Approximate values: calculated results with some random noise added.

For reference, the approximate HSE06 metastable transition level below conduction band (+4/+3) for the (Y_Zr + C_O) complex in HfZrO4 (hafnium zirconium oxide) (Pc, #7, an ordered alloy) (remark: the host may rearrange around C_O–Y_Zr(+3)) is 3.53 eV.
Within the approximate HSE06 approximation, the metastable transition level below conduction band (-2/-3) for the (Ge_Si + C_N) complex in beta-Si3N4 (remark: some electrons of C_N–Ge_Si(-3) may be the host's own) takes the value about 1.4 eV.
As for the (V_Ge + F_O) complex in alpha-quartz GeO2 (remark: F_O–v_Ge(-3) may not be converged; F_O–v_Ge can rearrange into a lower defect), the metastable transition level below conduction band (-2/-3) with approximate HSE06 comes out at 1.3 eV.
The approximate HSE06 number for the metastable transition level below conduction band (0/-1) of the (H_i + Ga_Al) complex in AlN (aluminum nitride) is about 2.87 eV.
Result for the (W_Hf + Si_Hf) complex in HfZrO4 (hafnium zirconium oxide) (Pc, #7, an ordered alloy), approximate HSE06 level, metastable transition level below conduction band (-4/-5): 0.3 eV.
